Machine-learning estimates, not calculations

Zr incorporated on the Ga sublattice neighboring a vacant Ga site in GaAs (gallium arsenide) was studied in ML-predicted hybrid DFT (HSE06), where its binding energy of the complex (neutral defects, > 0 is attractive) equals 1.62 eV.
Within estimated hybrid DFT (HSE06), Na incorporated on the Hf sublattice neighboring Si incorporated on the Hf sublattice in monoclinic hafnia is found to have a binding energy of the complex (Fermi level at the host's own trapped hole's level, > 0 is attractive) of 0.85 eV.
Within ML-hybrid DFT (HSE06), C on Ga's site next to F on N's site in wurtzite GaN [P63mc] is found to have a binding energy of the complex ((C_Ga–F_N)^× from C_Ga^• + F_N^× + e⁻, > 0 is attractive) of 2.12 eV.
Ti incorporated on the Al sublattice neighboring an interstitial vanadium atom in AlN (aluminum nitride) was studied in surrogate hybrid DFT (HSE06), where its binding energy of the complex ((Ti_Al–vanadium_i)^••• from Ti_Al^• + vanadium_i^••, > 0 is attractive) equals -0.97 eV.
Within ML-hybrid DFT (HSE06), Pt on Si's site next to Te on C's site in 4H-SiC [P63mc] is found to have a binding energy of the complex ((Pt_Si–Te_C)^•• from Pt_Si^× + Te_C^••, > 0 is attractive) of 0.86 eV.
Cl incorporated on the S sublattice neighboring Cu incorporated on the W sublattice in tungstenite (tungsten disulfide) [P6_3/mmc, No. 194] was studied in ML-estimated hybrid DFT (HSE06), where its binding energy of the complex ((Cl_S–Cu_W)′′ from Cl_S^× + Cu_W′′, > 0 is attractive) equals 1.91 eV.
An interstitial Co atom neighboring an interstitial vanadium atom in Si (silicon) was studied in surrogate hybrid DFT (HSE06), where its binding energy of the complex ((Co_i–vanadium_i)^•• from Co_i^• + vanadium_i^•, > 0 is attractive) equals 0.06 eV.
Within ML-predicted hybrid DFT (HSE06), Mn on Zn's site next to a vacancy of Zn in ZnTe [F-43m] is found to have a binding energy of the complex (p-type limit, E_F = E_v, > 0 is attractive) of 0.24 eV.
Within ML-hybrid DFT (HSE06), C incorporated on the Hf sublattice neighboring an interstitial H atom in HfZrO4 (HZO) [Pc, No. 7] (an ordered alloy) is found to have a binding energy of the complex ((C_Hf–H_i)^•• from C_Hf^• + H_i^•, > 0 is attractive) of 1.05 eV.
K incorporated on the Si sublattice neighboring a vacant Si site in alpha-quartz silica [P3_221, No. 154] was studied in ML-hybrid DFT (HSE06), where its binding energy of the complex ((K_Si–Va_Si)′′′′ from K_Si′′′ + Va_Si′, > 0 is attractive) equals 2.28 eV.
Mo incorporated on the Ti sublattice neighboring a vacant Ti site in anatase titanium dioxide was studied in ML-predicted hybrid DFT (HSE06), where its binding energy of the complex ((Mo_Ti–Va_Ti)^•• from Mo_Ti^•• + Va_Ti^×, > 0 is attractive) equals 0.46 eV.
Be at a substitutional site neighboring an interstitial O atom in Ge (germanium) was studied in ML-estimated hybrid DFT (HSE06), where its binding energy of the complex (E_F = E_v + E_g/2, > 0 is attractive) equals 0.45 eV.
Within surrogate hybrid DFT (HSE06), Cu on La's site next to a vacancy of O in rhombohedral LaAlO3 [R-3c] is found to have a binding energy of the complex (neutral defects, > 0 is attractive) of 6.12 eV.
F incorporated on the O sublattice neighboring Si incorporated on the O sublattice in monoclinic gallium(III) oxide was studied in surrogate hybrid DFT (HSE06), where its binding energy of the complex ((F_O–Si_O)^••••• from F_O^• + Si_O^••••, > 0 is attractive) equals -0.97 eV.
Within ML-predicted hybrid DFT (HSE06), Nb incorporated on the Zr sublattice neighboring an interstitial Cl atom in m-zirconium dioxide is found to have a binding energy of the complex ((Nb_Zr–Cl_i)^• from Nb_Zr^• + Cl_i^×, > 0 is attractive) of 0.12 eV.
Within surrogate hybrid DFT (HSE06), Re incorporated on the Al sublattice neighboring an Al interstitial in alpha-aluminum oxide [R-3c, No. 167] is found to have a binding energy of the complex (E_F = E_v + E_g/2, > 0 is attractive) of 0.47 eV.
Within ML-estimated hybrid DFT (HSE06), Cl incorporated on the O sublattice neighboring Mo incorporated on the In sublattice in bixbyite indium(III) oxide [Ia-3, No. 206] is found to have a binding energy of the complex ((Cl_O–Mo_In)^•••• from Cl_O^• + Mo_In^•••, > 0 is attractive) of -1.34 eV.
Within surrogate hybrid DFT (HSE06), Cd incorporated on the Zn sublattice neighboring Y incorporated on the Zn sublattice in sphalerite (zinc sulphide) is found to have a binding energy of the complex (n-type limit, E_F = E_c, > 0 is attractive) of 0.1 eV.
B at a substitutional site neighboring Zn at a substitutional site in C (carbon) [Fd-3m, No. 227] was studied in ML-estimated hybrid DFT (HSE06), where its binding energy of the complex (neutral defects, > 0 is attractive) equals 2.7 eV.
O incorporated on the N sublattice neighboring S incorporated on the N sublattice in β-silicon nitride was studied in estimated hybrid DFT (HSE06), where its binding energy of the complex (E_F = E_v + E_g/2, > 0 is attractive) equals -0.46 eV.
Within ML-estimated hybrid DFT (HSE06), Ag incorporated on the Ga sublattice neighboring Li incorporated on the In sublattice in InGaZnO4 (IGZO) [P2/m, No. 10] (an ordered alloy) is found to have a binding energy of the complex ((Ag_Ga–Li_In)′ from Ag_Ga^× + Li_In′, > 0 is attractive) of 0.75 eV.
Within ML-hybrid DFT (HSE06), Li incorporated on the Ge sublattice neighboring Y incorporated on the Ge sublattice in quartz-type germania is found to have a binding energy of the complex ((Li_Ge–Y_Ge)^• from Li_Ge^• + Y_Ge^×, > 0 is attractive) of 2.84 eV.
Ag on Zn's site next to Ta on Zn's site in wurtzite ZnO [P63mc] was studied in ML-hybrid DFT (HSE06), where its binding energy of the complex (p-type limit, E_F = E_v, > 0 is attractive) equals 0.08 eV.
Within surrogate hybrid DFT (HSE06), F incorporated on the O sublattice neighboring an interstitial Be atom in tetragonal STO [I4/mcm, No. 140] is found to have a binding energy of the complex (E_F = E_v + E_g/2, > 0 is attractive) of -0.16 eV.
Within ML-hybrid DFT (HSE06), As on O's site next to S on O's site in α-SnO [P4/nmm] is found to have a binding energy of the complex ((As_O–S_O)^• from As_O′ + S_O^× + 2 h⁺, > 0 is attractive) of 0.58 eV.